Predictions of a model fitted to DFT for known or invented materials (not simulated directly):

[ML-HSE06] Mg2LuSbN4 (space group Pmn2_1), C_{Sb} (remark: further charges may be stable): E(+/0) - E_VBM = 0.6 eV
[ML-r²SCAN with HSE06 band edges] CaCu2O4 (space group I4_1/a), N_{O} (remark: further charges may be stable): E(+/0) - E_VBM = 1.0 eV
[ML-DD-RSH-CAM] ZnGeO3 (space group R-3), Bi on Ge's site (remark: further charges may be stable): E(+/0) - E_VBM = 4.0 eV
[ML-r²SCAN+rVV10 with HSE06 band edges] W7MoSe16 (space group P-6m2), Fe on W's site (remark: further charges may be stable): E(+/0) - E_VBM = 0.3 eV
[ML-DD-RSH-CAM] Sr3CaSi24N32 (space group P6_3mc), V_{N} (remark: further charges may be stable): E(+/0) - E_VBM = 3.0 eV
[ML-HSE06] Sr3AgF7 (space group Cmcm), V_{F} (remark: further charges may be stable): E(+/0) - E_VBM = 3.4 eV
[ML-r²SCAN+rVV10 with HSE06 band edges] Ba2BeAs2 (space group Ibam), Te on As's site (remark: further charges may be stable): E(+/0) - E_VBM = 1.1 eV
[ML-DD-RSH-CAM] YSc2In3Se6 (space group C2/m), V_{Se} (remark: further charges may be stable): E(+/0) - E_VBM = 0.2 eV
[ML-HSE06] C16H8O3 (space group P-1), N_{O} (remark: further charges may be stable): E(+/0) - E_VBM = 0.0 eV
[ML-HSE06] CdZn3S4 (space group P-4m2), Tb on Cd's site (remark: further charges may be stable; 4f levels left out): E(+/0) - E_VBM = 2.9 eV
[ML-r²SCAN+rVV10 with HSE06 band edges] SrMg2As2 (space group P-3m1), Sr_{i} (remark: further charges may be stable): E(+/0) - E_VBM = 1.9 eV
[ML-HSE06] Li4UO5 (space group I4/m), Mn on Li's site (remark: further charges may be stable): E(+/0) - E_VBM = 3.2 eV
[ML-r²SCAN with HSE06 band edges] SiOF2 (space group Pnma), V_{F} (remark: further charges may be stable): E(+/0) - E_VBM = 5.1 eV
[ML-HSE06] C6H4CsNS3 (space group P2_1/c), V_{N} (remark: further charges may be stable): E(+/0) - E_VBM = 0.6 eV
[ML-r²SCAN with HSE06 band edges] InAsSe (space group Pbam), Se vacancy (remark: further charges may be stable): E(+/0) - E_VBM = 0.3 eV
[ML-r²SCAN with HSE06 band edges] Na2SrO2 (space group P-3m1), H_{i} (remark: further charges may be stable): E(+/0) - E_VBM = 3.5 eV
[ML-DD-RSH-CAM] MgGeO2 (space group Pna21), O vacancy (remark: further charges may be stable): E(+/0) - E_VBM = 1.8 eV
[ML-HSE06] silicon carbide (space group P3m1), P_{C} (remark: further charges may be stable): E(+/0) - E_VBM = 2.7 eV
[ML-DD-RSH-CAM] Gd7Ti5O20 (space group P2/c), V_{O} (remark: further charges may be stable): E(+/0) - E_VBM = 1.8 eV
[ML-HSE06] AgSnO(AsO4) (space group C2/c), interstitial H (remark: further charges may be stable): E(+/0) - E_VBM = 2.3 eV
[ML-HSE06] Er2MgSe4 spinel, F_{Se} (remark: further charges may be stable; 4f levels left out): E(+/0) - E_VBM = 2.2 eV
[ML-DD-RSH-CAM] GaAl2CrS6 (space group C2/c), Si_{Ga} (remark: further charges may be stable): E(+/0) - E_VBM = 2.2 eV
[ML-r²SCAN] α-calcium fluoride, Cl_{Ca} (remark: further charges may be stable): E(+/0) - E_VBM = 3.0 eV
[ML-HSE06] AgTaN2 (space group I-42d), V_{Ta} (remark: further charges may be stable): E(+/0) - E_VBM = 1.3 eV
[ML-DD-RSH-CAM] stibiocolumbite (NbSbO4), H_{i} (remark: further charges may be stable): E(+/0) - E_VBM = 3.4 eV
[ML-r²SCAN with HSE06 band edges] yttrium oxyfluoride (space group P4/nmm), Zr_{Y} (remark: further charges may be stable): E(+/0) - E_VBM = 5.1 eV
[ML-r²SCAN with HSE06 band edges] Er2(ThN2)3 (space group P6_122), V_{N} (remark: further charges may be stable; 4f levels left out): E(+/0) - E_VBM = 2.0 eV
[ML-r²SCAN with HSE06 band edges] In2SnO5 (space group Cmcm), Al_{Sn} (remark: further charges may be stable): E(+/0) - E_VBM = 1.1 eV
[ML-r²SCAN+rVV10 with HSE06 band edges] Mg2Sn2As3P (space group C2), Cu_{Mg} (remark: further charges may be stable): E(+/0) - E_VBM = 0.1 eV
[ML-HSE06] strontium orthotitanate (space group I4/mmm), Mg_{O} (remark: further charges may be stable): E(+/0) - E_VBM = 3.5 eV
[ML-r²SCAN+rVV10 with HSE06 band edges] HgIn4As4Se (space group R3m), Mo_{As} (remark: further charges may be stable): E(+/0) - E_VBM = 0.2 eV
[ML-HSE06] MgCdSn2As4 (space group I-4), Sc on Mg's site (remark: further charges may be stable): E(+/0) - E_VBM = 0.8 eV